These calculated values have been blurred a little, so none is exact

We ran approximate HSE06 on the Sb_Sn-V_Sn pair in cassiterite (SnO2) (remark: the host may rearrange around Sb_Sn–v_Sn(0); Sb_Sn–v_Sn can rearrange into a lower defect) and found that its 0/-2 charge-state transition energy above the VBM is 2.08 eV.
When a nearest-neighbor pair of an O interstitial and a Sn atom occupying a Hf site in monoclinic HfO2 is calculated with approximate HSE06 (remark: the host may rearrange around Sn_Hf–O_i(-4)), the -2/-4 thermodynamic level (from VBM) is 4.98 eV.
When a complex of a Ca atom occupying an Al site and a missing N atom in wurtzite AlN (space group P63mc) is calculated with approximate HSE06, the -1/-2 ionization level above the VBM is 5.57 eV.
We ran approximate HSE06 on a complex of an interstitial F atom and a single Ge atom replacing Si at nearest-neighbour separation in 4H-SiC and found that its energy of the +1/-1 transition above the valence band top is 1.13 eV.
When a complex of aluminum on the silicon site and hafnium replacing a silicon atom in β-Si3N4 is calculated with approximate HSE06 (remark: some electrons of Al_Si–Hf_Si(-2) may be the host's own), the defect-pair binding energy for Al_Si(-1) + Hf_Si(-1) → Al_Si–Hf_Si(-2) is -0.94 eV.
When the nearest-neighbour pair of a vacant P site and a vacant Ga site in zinc-blende GaP is calculated with approximate HSE06, the (0/-2) level measured from the valence band maximum is 0.81 eV.
We ran approximate HSE06 on interstitial H next to interstitial O in α-Al2O3 (remark: the host may rearrange around H_i–O_i(-3)) and found that its binding energy when E_F lies at the conduction band's bottom is -0.96 eV.
When one H atom in an interstitial position and a vacant As site side by side in zinc-blende AlAs is calculated with approximate HSE06, the transition level for -1/-2 relative to the VBM is 2.23 eV.
When the Sc_Zr-Ti_Zr complex in monoclinic ZrO2 (space group P21/c) is calculated with approximate HSE06, the 0/-1 thermodynamic level (from VBM) is 0.75 eV.
We ran approximate HSE06 on substitutional C on the N sublattice paired with a P atom occupying a Si site in orthorhombic Si2N2O and found that its defect-pair binding energy for C_N(0) + P_Si(+1) → C_N–P_Si(+1) is 0.04 eV.
When Zr in interstitial configuration in charge state +1 in GaSb (space group F-43m) (zinc-blende, unpaired electrons: 3) is calculated with approximate HSE06 (remark: If the spin changes on the way, to 1 unpaired electrons, the barrier in r2SCAN could be as low as 1.47 eV), the migration energy (in all three dimensions) is 1.83 eV.
When F(O) diffusing via V(O) in charge state +3 in hafnon, HfSiO4 is calculated with approximate r2SCAN (remark: The guest and the vacancy have formal charges of one sign, so they may repel, and be kept together only by the definition; The r2SCAN search in 324 sites also met a path whose top is at only about 1.7 eV), the long-range migration barrier (in all three dimensions) is 2.35 eV.
We ran approximate HSE06 on the nearest-neighbour pair of a vacancy left by a missing W atom and an extra H atom between lattice sites in 2H-WS2 (remark: v_W–H_i(-3) may not be converged; at or just beyond a band edge in HSE06) and found that its thermodynamic -2/-3 level above the valence band is 1.29 eV.
When the interstitial Al atom in charge state +3 in rhombohedral LiTaO3 is calculated with approximate r2SCAN, the kinetic barrier to long-range diffusion (within the (0 0 1) plane) is 2.53 eV.
We ran approximate HSE06 on interstitial Sb diffusion in Ga2O3 (space group C2/m) (β-phase, charge +3) and found that its energy barrier for diffusion (excluding formation) (along [0 1 0]) is 1.27 eV.
When N substituting for Si next to a C_i interstitial in silicon is calculated with approximate HSE06, the (0/-1) level measured from the valence band maximum is 1.39 eV.
When Ti migration by the interstitial mechanism in C (space group Fd-3m) (diamond-cubic, charge 0) is calculated with approximate r2SCAN, the hopping barrier for long-range diffusion (in all three dimensions) is 1.79 eV.
When C on O's site next to a vacancy of O in α-quartz SiO2 is calculated with approximate HSE06 (remark: C_O–v_O(+1) has rearranged away from the named sites), the fixed-charge binding energy for C_O(+1) + v_O(0) → C_O–v_O(+1) is 2.71 eV.
We ran approximate r2SCAN on Ag substituting Ta and migrating via a Ta vacancy in WC-type TaN and found that its migration barrier (within the (0 0 1) plane) is 3.58 eV.
We ran approximate HSE06 on Y on the Zr site beside F in place of one O atom in Hf0.5Zr0.5O2 in hafnia's polar orthorhombic form, with Hf and Zr in alternate (001) planes and found that its complex binding energy with E_F at the conduction band's bottom is 0.35 eV.
When Cl_O + V_O complex with charge +3 in wurtzite BeO is calculated with approximate HSE06 (remark: The guest and the vacancy have formal charges of one sign, so they may repel, and be kept together only by the definition), the migration energy (within the (0 0 1) plane) is 2.78 eV.
When Zn on Ga's site next to a vacancy of Ga in hexagonal GaN is calculated with approximate HSE06 (remark: Zn_Ga–v_Ga can rearrange into a lower defect), the -1/-2 transition level relative to the CBM (downward) is 1.33 eV.
We ran approximate HSE06 on the Be_La–V_La complex [-4] in La2O3 (space group P-3m1) (hexagonal) (remark: The guest and the vacancy have formal charges of one sign, so they may repel, and be kept together only by the definition) and found that its hopping barrier for long-range diffusion (within the (0 0 1) plane) is 1.05 eV.
When interstitial H next to interstitial H in 2H-WSe2 is calculated with approximate HSE06, the binding energy evaluated at mid-gap is 0.83 eV.
When tellurium at an arsenic site beside gallium on the arsenic site in zinc-blende GaAs is calculated with approximate HSE06, the 0/-1 charge-state transition energy above the VBM is 1.03 eV.
When a vacant Ge site beside a Sn atom occupying a Ge site in SiGe, ordered as zinc blende (the real alloy is random) is calculated with approximate HSE06 (remark: Sn_Ge–v_Ge(-1) can rearrange into a lower defect; Sn_Ge(0) can rearrange into a lower defect; v_Ge(-1) can rearrange into a lower defect), the binding energy (positive if they attract) (Sn_Ge(0) + v_Ge(-1) → Sn_Ge–v_Ge(-1)) is 0.19 eV.
When Al substituting for Zn beside an Al atom occupying a Zn site in cubic ZnS is calculated with approximate HSE06, the binding energy, neutral complex from neutral partners is -0.4 eV.
We ran approximate HSE06 on O at a site normally held by F paired with an extra H atom between lattice sites at nearest-neighbour distance in fluorite CaF2 and found that its +2/+1 charge-state transition energy above the VBM is 1.24 eV.
We ran approximate r2SCAN on the +2 state of S_O bound to a nearest-neighbour O vacancy in bixbyite In2O3 and found that its migration enthalpy (in all three dimensions) is 2.84 eV.
We ran approximate HSE06 on a complex of substitutional Ge on the Y site and the Y monovacancy at nearest-neighbour separation in bixbyite Y2O3 (remark: Ge_Y–v_Y(+2) can rearrange into a lower defect; the host may rearrange around Ge_Y–v_Y(+2); a lower state of Ge_Y–v_Y(+2) may be missing; the host may rearrange around Ge_Y–v_Y(+1)) and found that its CBM-referenced depth of ε(+2/+1) is 4.67 eV.
We ran approximate HSE06 on Ti_int with charge +4 in zircon, ZrSiO4 (remark: In r2SCAN a form with the displaced host atom further from the guest, or the host further rearranged, lies up to 0.6 eV below the lowest compact form) and found that its long-range migration barrier (along [0 0 1]) is 0.57 eV.
We ran approximate HSE06 on Mg on In's site next to N on P's site in ZB InP and found that its pair binding energy for a Fermi level at mid-gap is -0.02 eV.